Machine-learning estimates, not calculations

[ML-r2SCAN+rVV10] cubic germanium telluride (100) deposited on tetragonal strontium disulfide (112): interface separation energy = 0.56 J/m²
[ML-r2SCAN+rVV10] B2 TiTc (110) deposited on rhombohedral gallium oxide (0001) (remark: this method failed a lab check: work of separation): interface separation energy = 2.21 J/m²
[ML-r2SCAN+rVV10] fcc rhodium (111) deposited on tetragonal manganese aluminum (001): interface separation energy = 5.04 J/m²
[ML-r2SCAN+rVV10] Fm-3m Ir(110) on Pm-3m SrTiO3(100) (remark: this method failed a lab check: work of separation): interface separation energy = 1.98 J/m²
[ML-r2SCAN+rVV10] hexagonal tantalum disilicide (10-11) deposited on tetragonal digallium pentatelluride (100) (remark: this method failed a lab check: work of separation): interface separation energy = 1.4 J/m²
[ML-r2SCAN+rVV10] antiperovskite Na3OCl (100) deposited on stannite Cu2CdGeTe4 (001): interface separation energy = 0.89 J/m²
[ML-r2SCAN+rVV10] orthorhombic Cu2SnTe3 (010) deposited on cubic zinc sulfide (110) (remark: this method failed a lab check: work of separation): interface separation energy = 0.23 J/m²
[ML-r2SCAN+rVV10] tetragonal Sr4As2O (001) deposited on orthorhombic perovskite sodium magnesium fluoride (101): interface separation energy = 0.58 J/m²